Estimates, from a fitted model

For each compound: ML-estimated band-gap energy [eV]; ML-estimated melting point [K]; ML-estimated characteristic Debye temperature [kelvins]
CaTa0.15Nb1.85V2S11: 0.74 1277 290
Li5KTe3: 2.9 1204 250
Eu2Sr2ZnPtO8: 2.2 1822 350
Os0.96S0.04Sb2: 0.31 1540 310
GaTe0.95Bi0.05: 1.4 1056 180
Ag3Te2Tl: 0.54 868 120
P2S8Sb3Tl: 2.0 789 200
Yb2Fe6Ag2S13: 0.60 1329 270
In32Se21Ir6: 0.9 1157 190
BaSi2Ga0.06P1.94: 1.1 1598 360
Tm0.01Yb0.99NbO4: 4.9 2216 450
Ba0.25Sr0.75FeSO: 1.3 1695 310
SrAg2GeO4 (I-42m): 2.1 1349 250
Pd0.5Y1.5Na0.3O2.92: 2.2 1995 450
Li3BiO4: 2.9 1312 410
CdSe4SiTl2: 1.7 986 150
Mg0.4Zn0.6O: 4.2 2126 490
orthorhombic C3.88B0.12H19Cs19Hg7N4S19 (#63): 2.6 640 130
CuHg3(SeCl2)2: 1.9 703 140
Co0.2Cu1.8O (Pn-3m): 2.3 1436 200
Ag2B3SbO8: 2.8 1122 370
Sn0.02Ba1.98YInTe5: 1.3 1374 170
In0.9Ga0.1As: 0.48 1143 250
Ru2WO6: 0.70 1781 480
As0.6P0.4: 0.21 885 260
K2FeSn5Te2Se16: 1.4 827 160
NiHfNb2O8: 3.0 1920 470
Rb4(ZrSe5)3: 1.8 1063 180
Sr4InAgSe6: 2.2 1459 220
Ni6Ge6O24H12: 4.1 1204 520
RbZn2FeCl2O3: 3.0 1089 250
Si0.1W0.9S2: 2.1 1562 260